A fitted model's guesses for real and hypothetical materials

rhombohedral ordered Hg0.5Zn0.5S (R3m)
functional: ML-r²SCAN+rVV10
mean lattice thermal conductivity with one isotope of each element at 300 K by the Boltzmann equation in r2SCAN: 1.69 W/(m K)

cubic PtSr6O8 (Fm-3m), temp. 300 K
functional: ML-DFT-r2SCAN
isotopically pure lattice thermal conductivity: 5.6 W/(m K)

orthorhombic Zr7Ca2O16 (P21212)
functional: ML-DFT-r2SCAN
mean lattice thermal conductivity with one isotope of each element at 300 K by the Boltzmann equation in r2SCAN: 2.86 W/(m K)

tetragonal Bi2Na3AsP2S11 (I41/acd), temp. 300 K
functional: ML-DFT-r2SCAN
isotopically pure lattice thermal conductivity: 0.44 W/(m K)

GdIn3O6 (Fmm2), at 300 K
functional: ML-r²SCAN+rVV10
isotopically pure lattice thermal conductivity: 6.9 W/(m K)

monoclinic Ba2YB2O6Br (P21/m), temp. 300 K
functional: ML-DFT-r2SCAN
isotopically pure lattice thermal conductivity: 1.27 W/(m K)

KLiTiS3 (C2/c)
functional: ML-r²SCAN+rVV10
mean lattice thermal conductivity with one isotope of each element at 300 K by the Boltzmann equation in r2SCAN: 1.55 W/(m K)

Sn3MgSe4 (I-42m), at 300 K
functional: ML-DFT-r2SCAN
isotopically pure lattice thermal conductivity: 0.95 W/(m K)

Cs2CdZn4As4 (Cmcm), temperature: 300
functional: ML-DFT-r2SCAN
mean lattice thermal conductivity with one isotope of each element at 300 K by the Boltzmann equation in r2SCAN: 1.19 W/(m K)

tetragonal PdAl2Se4 (I4/m)
functional: ML-r²SCAN+rVV10
mean lattice thermal conductivity with one isotope of each element at 300 K by the Boltzmann equation in r2SCAN: 8.4 W/(m K)

rhombohedral PbCs2TeO6 (R3), temp. 300 K
functional: ML-DFT-r2SCAN
isotopically pure lattice thermal conductivity: 2.24 W/(m K)

monoclinic SbBO3 (P21/c), temperature: 300
functional: ML-DFT-r2SCAN
mean lattice thermal conductivity with one isotope of each element at 300 K by the Boltzmann equation in r2SCAN: 1.86 W/(m K)

hexagonal Br6SiMoS8 (P63mc), temp. 300 K
functional: ML-DFT-r2SCAN
isotopically pure lattice thermal conductivity: 0.71 W/(m K)

YInGeO5 (Pbam), at 300 K
functional: ML-DFT-r2SCAN
isotopically pure lattice thermal conductivity: 5.4 W/(m K)

monoclinic Mo2Bi4CdO11 (C2), temp. 300 K
functional: ML-DFT-r2SCAN
isotopically pure lattice thermal conductivity: 1.39 W/(m K)

tetragonal AlTlTe2 (P-4m2)
functional: ML-DFT-r2SCAN
mean lattice thermal conductivity with one isotope of each element at 300 K by the Boltzmann equation in r2SCAN: 0.74 W/(m K)

orthorhombic ZnCd2Se3 (Cmc21)
functional: ML-r²SCAN+rVV10
mean lattice thermal conductivity with one isotope of each element at 300 K by the Boltzmann equation in r2SCAN: 4.3 W/(m K)

orthorhombic AlNd3O6 (Cmc21), temp. 300 K
functional: ML-DFT-r2SCAN
isotopically pure lattice thermal conductivity: 4.5 W/(m K)

rhombohedral WTl6O6 (R-3), temp. 300 K
functional: ML-DFT-r2SCAN
isotopically pure lattice thermal conductivity: 0.69 W/(m K)

tetragonal Ti2CaBaO6 (P4/nbm), temp. 300 K
functional: ML-DFT-r2SCAN
isotopically pure lattice thermal conductivity: 3.6 W/(m K)

rhombohedral MnK6Cs3H17 (R3), temp. 300 K
functional: ML-DFT-r2SCAN
isotopically pure lattice thermal conductivity: 1.34 W/(m K)

triclinic LuSeO3F (P-1)
functional: ML-DFT-r2SCAN
mean lattice thermal conductivity with one isotope of each element at 300 K by the Boltzmann equation in r2SCAN: 2.60 W/(m K)

orthorhombic Ga4Rb9As7 (C222), temperature: 300
functional: ML-DFT-r2SCAN
mean lattice thermal conductivity with one isotope of each element at 300 K by the Boltzmann equation in r2SCAN: 0.43 W/(m K)

tetragonal AgTmS2 (I41md)
functional: ML-r²SCAN+rVV10
mean lattice thermal conductivity with one isotope of each element at 300 K by the Boltzmann equation in r2SCAN: 1.36 W/(m K)

monoclinic AuCrSe2BrF (P2/m), temp. 300 K
functional: ML-DFT-r2SCAN
isotopically pure lattice thermal conductivity: 6.0 W/(m K)

orthorhombic PdK2Sb2 (Cmcm)
functional: ML-DFT-r2SCAN
mean lattice thermal conductivity with one isotope of each element at 300 K by the Boltzmann equation in r2SCAN: 0.51 W/(m K)

GeAsTe (C2/m)
functional: ML-r²SCAN+rVV10
mean lattice thermal conductivity with one isotope of each element at 300 K by the Boltzmann equation in r2SCAN: 4.9 W/(m K)

monoclinic Tl8Ga2Sb2Rh2I11Br (Cm), temp. 300 K
functional: ML-r²SCAN+rVV10
isotopically pure lattice thermal conductivity: 0.272 W/(m K)

cubic ordered CdSe0.75S0.25 (P-43m), temperature: 300
functional: ML-r²SCAN+rVV10
mean lattice thermal conductivity with one isotope of each element at 300 K by the Boltzmann equation in r2SCAN: 6.2 W/(m K)

monoclinic Bi2Tc2La3IO14 (P21/c), temp. 300 K
functional: ML-DFT-r2SCAN
isotopically pure lattice thermal conductivity: 1.15 W/(m K)

rhombohedral Sb7S10 (R32), temperature: 300
functional: ML-DFT-r2SCAN
mean lattice thermal conductivity with one isotope of each element at 300 K by the Boltzmann equation in r2SCAN: 0.51 W/(m K)

Al2RhF6 (Pnnm), at 300 K
functional: ML-DFT-r2SCAN
isotopically pure lattice thermal conductivity: 8.8 W/(m K)